Surrogate-model predictions

We ran ML-estimated HSE06 on a monovacancy paired with a Cr interstitial defect in Si-I and found that its binding energy of the complex (> 0 is attractive) for neutral pair from neutral constituents is 2.87 eV.

When O substituting for Ge paired with Pt substituting for Si in zincblende SiGe (alloy with ordered site occupancy) is calculated with surrogate HSE06, the binding energy of the complex (> 0 is attractive) for neutral pair from neutral constituents is 1.79 eV.

We ran surrogate HSE06 on O substituting for C paired with Pd substituting for C in zincblende SiC and found that its binding energy of the complex (> 0 is attractive) for Fermi energy at the conduction band edge is 2.11 eV.

When a Co interstitial defect paired with a Li interstitial defect in diamond-cubic Ge [Fd-3m] is calculated with ML-estimated HSE06, the binding energy of the complex (> 0 is attractive) for neutral pair from neutral constituents is 0.02 eV.

When B substituting for Cu paired with C substituting for Cu in cuprite (Cu2O) is calculated with ML-estimated HSE06 (remark: shallow levels aren't counted), the E(1+/0) - E_VBM is 1.5 eV.

We ran estimated HSE06 on a substitutional Sn dopant paired with a Ni interstitial defect in C [Fd-3m] and found that its binding energy of the complex (> 0 is attractive) for (Sn_C–Ni_i)^• formed from Sn_C^× + Ni_i^• is 0.38 eV.

We ran surrogate HSE06 on Si substituting for O paired with Zn substituting for Zr in HfZrO4 [Pc] (alloy with ordered site occupancy) (remark: shallow levels aren't counted) and found that its E(2-/4-) - E_VBM is 3.92 eV.

We ran surrogate HSE06 on Hf substituting for Ga paired with In substituting for Ga in zincblende GaAs [F-43m] and found that its binding energy of the complex (> 0 is attractive) for Fermi energy at mid-gap is 0.01 eV.

When F substituting for O paired with a K interstitial defect in cubic Sc2O3 is calculated with surrogate HSE06, the binding energy of the complex (> 0 is attractive) for (F_O–K_i)^•• formed from F_O^• + K_i^• is -0.17 eV.

We ran surrogate HSE06 on Al substituting for Zr paired with Lu substituting for Zr in monoclinic ZrO2 and found that its binding energy of the complex (> 0 is attractive) for (Al_Zr–Lu_Zr)^× formed from Al_Zr^• + Lu_Zr′ is 1.39 eV.

We ran ML-estimated HSE06 on C substituting for La paired with K substituting for La in hexagonal La2O3 (remark: shallow levels aren't counted) and found that its E(6-/7-) - E_VBM is 4.69 eV.

When the As–vacancy pair moving on the N sublattice in GaN [P6_3mc] (wurtzite, q = +3) is calculated with ML-HSE06, the migration barrier is 3.3 eV.

When Si substituting for Sn paired with Y substituting for Sn in rutile SnO2 [P4_2/mnm] is calculated with ML-estimated HSE06, the binding energy of the complex (> 0 is attractive) for (Si_Sn–Y_Sn)^•• formed from Si_Sn^• + Y_Sn^• is 0.69 eV.

When Cd on Sn's site next to interstitial Na in α-SnO [P4/nmm] is calculated with surrogate HSE06, the binding energy of the complex (> 0 is attractive) for (Cd_Sn–Na_i)′ formed from Cd_Sn′′ + Na_i^• is 0.67 eV.

When Y substituting for Hf paired with a N interstitial defect in m-HfO2 is calculated with estimated HSE06, the binding energy of the complex (> 0 is attractive) for (Y_Hf–N_i)′ formed from Y_Hf′ + N_i^× is 0.25 eV.

When an Al vacancy paired with a Cr interstitial defect in alpha-Al2O3 is calculated with surrogate HSE06 (remark: shallow levels aren't counted), the E(2+/1+) - E_VBM is 1.03 eV.

We ran surrogate HSE06 on N on O's site next to a vacancy of Ce in ceria (CeO2) [Fm-3m] and found that its binding energy of the complex (> 0 is attractive) for neutral pair from neutral constituents is 4.69 eV.

When Al substituting for Ti paired with As substituting for O in rutile TiO2 [P4_2/mnm] is calculated with ML-HSE06, the binding energy of the complex (> 0 is attractive) for (Al_Ti–As_O)′′ formed from Al_Ti′ + As_O′ is 0.14 eV.

We ran ML-HSE06 on Zn on Ga's site next to interstitial Cr in β-Ga2O3 [C2/m] (remark: shallow levels aren't counted) and found that its E(1+/0) - E_VBM is 3.33 eV.

We ran ML-predicted HSE06 on Mg on Hf's site next to Zn on Hf's site in HfSiO4 [I41/amd] and found that its binding energy of the complex (> 0 is attractive) for (Mg_Hf–Zn_Hf)′′′′ formed from Mg_Hf′′ + Zn_Hf′′ is -1.21 eV.

We ran ML-HSE06 on Cl substituting for O paired with a N interstitial defect in B4 ZnO and found that its binding energy of the complex (> 0 is attractive) for Fermi energy at mid-gap is 0.05 eV.

When C substituting for Si paired with a C interstitial defect in alpha-quartz SiO2 is calculated with ML-estimated HSE06 (remark: shallow levels aren't counted), the E(1-/2-) - E_VBM is 6 eV.

When S substituting for O paired with Zr substituting for In in cubic In2O3 is calculated with surrogate HSE06, the binding energy of the complex (> 0 is attractive) for Fermi level at the host's own trapped hole's level is -1.63 eV.

We ran ML-predicted HSE06 on P substituting for Ge paired with Se substituting for O in alpha-quartz GeO2 [P3_121] and found that its binding energy of the complex (> 0 is attractive) for Fermi level at the host's own trapped hole's level is -1.37 eV.

When Ru interstitial migration in Si2N2O [Cmc2_1] (orthorhombic, q = +1) is calculated with estimated r2SCAN, the migration barrier is 0.59 eV.

When Mg substituting for Zn paired with Si substituting for O in InGaZnO4 [P2/m] (alloy with ordered site occupancy) is calculated with estimated HSE06, the binding energy of the complex (> 0 is attractive) for (Mg_Zn–Si_O)^•••••• formed from Mg_Zn^× + Si_O^•••••• is 0.05 eV.

When Br substituting for Te paired with P substituting for Te in sphalerite-type CdTe is calculated with ML-estimated HSE06, the binding energy of the complex (> 0 is attractive) for Fermi energy at the valence band edge is 0.12 eV.

When Mg substituting for La paired with Sn substituting for Al in rhombohedral LaAlO3 is calculated with ML-estimated HSE06 (remark: shallow levels aren't counted), the E(2+/1+) - E_VBM is 0.18 eV.

When Se substituting for F paired with a Co interstitial defect in alpha-CaF2 is calculated with ML-predicted HSE06, the binding energy of the complex (> 0 is attractive) for neutral pair from neutral constituents is 3.87 eV.

When a vacancy of W next to interstitial Cu in 2H-WS2 [P63/mmc] is calculated with ML-predicted HSE06 (remark: shallow levels aren't counted), the E(1-/2-) - E_VBM is 0.92 eV.

We ran estimated HSE06 on Be on In's site next to interstitial K in zinc-blende InP [F-43m] and found that its binding energy of the complex (> 0 is attractive) for neutral pair from neutral constituents is 1.8 eV.

We ran ML-HSE06 on Te substituting for O paired with a H interstitial defect in wurtzite BeO [P6_3mc] and found that its binding energy of the complex (> 0 is attractive) for neutral pair from neutral constituents is 0.55 eV.